# Values estimated by a neural network for materials that may not exist

Calculations on InZrF5 (C2/c) with ML-r²SCAN yield an electronic dielectric constant of 2.78.

Calculations on Ca2(AsO4)Cl (Pbcm) with ML-HSE yield an electronic dielectric constant of 2.93.

With ML-HSE, we obtain for AgIn5Se4S4 (P-42m) an electronic dielectric constant of 6.09.

With ML-r²SCAN, we obtain for NaAgH2 (P63/mmc) a high-frequency dielectric constant ε_∞ (r2SCAN) of 4.62.

Calculations on Cs2AgNbSe4 (Fddd) with ML-r²SCAN yield a high-frequency dielectric constant ε_∞ (r2SCAN) of 4.34.

With ML-HSE, we obtain for Ba2Cu2O5 (Pna2_1) an electronic dielectric constant of 4.11.

With ML-HSEsol, we obtain for Cd2Hg2TeSe3 (C2) an electronic dielectric constant of 8.5.

Calculations on Cd3Ga2Te4Se2 (I4_1/acd) with ML-r2SCANh yield an electronic dielectric constant of 7.07.

With ML-r²SCAN, we obtain for La2CuO4 (Cmce) an electronic dielectric constant of 5.74.

With ML-HSE, we obtain for Sc6Sn3Mo2SeO21 (C2/m) an electronic dielectric constant of 4.79.

Calculations on TiGe2Pb3O12 (P2_1) with ML-r²SCAN yield a high-frequency dielectric constant ε_∞ (r2SCAN) of 5.95.

Calculations on ZnAlVO4 (C2/m) with ML-r2SCAN+U and HSE06 yield an electronic dielectric constant of 3.81.

With ML-HSE, we obtain for PaTa2B3O12 (P-1) an electronic dielectric constant of 4.33.

Calculations on Mg8Ni3Ge2O15 (P-1) with ML-r²SCAN yield a high-frequency dielectric constant ε_∞ (r2SCAN) of 3.51.

With ML-HSE, we obtain for K2S2O3 (P2_1/c) an electronic dielectric constant of 2.46.

With ML-HSE, we obtain for Cu3S2ClO6F (P-1) an electronic dielectric constant of 3.25.

Calculations on NaLiV2Mo2O12 (P-1) with ML-r²SCAN yield a high-frequency dielectric constant ε_∞ (r2SCAN) of 4.43.

With ML-r2SCANh, we obtain for Mg2Ge2AsP3 (C2) an electronic dielectric constant of 8.3.

Calculations on UMoO6 (P1) with ML-r2SCAN+U yield an electronic dielectric constant of 4.38.

With ML-HSE, we obtain for FeSO4·H2O (C2/c) an electronic dielectric constant of 2.65.

With ML-HSE, we obtain for PbTiF6 (Fm-3m) an electronic dielectric constant of 2.33.

With ML-r2SCAN and r2SCAN+rVV10, we obtain for TlScTe2 (P21) an electronic dielectric constant of 11.7.

Calculations on KPbMnBr5 (C2/c) with ML-r2SCAN+rVV10 and HSE06 yield an electronic dielectric constant of 3.36.

Calculations on K3Ca7H12I4Br (R3) with ML-HSE yield an electronic dielectric constant of 3.46.

Calculations on Sr2InNbO6 (C2/m) with ML-r²SCAN yield a high-frequency dielectric constant ε_∞ (r2SCAN) of 4.28.

Calculations on TlSbP2Se6 (P2_1) with ML-r²SCAN yield a high-frequency dielectric constant ε_∞ (r2SCAN) of 8.3.

Calculations on Sb21TeAs7Se14O7 (R-3m) with ML-r2SCAN and r2SCAN+rVV10 yield an electronic dielectric constant of 17.1.

Calculations on AlGaBi2O6 (I4/mmm) with ML-r2SCAN+U and HSE06 yield an electronic dielectric constant of 5.78.

With ML-HSE, we obtain for Li2BaGeSe3S (Cm) an electronic dielectric constant of 4.87.

Calculations on RaMnO3 (P6_3cm) with ML-HSE yield an electronic dielectric constant of 4.46.

Calculations on CsC3N3Se3 (C2/c) with ML-HSE yield an electronic dielectric constant of 3.65.

With ML-r²SCAN, we obtain for Ra3(BO3)P (P6_3/mmc) an electronic dielectric constant of 4.84.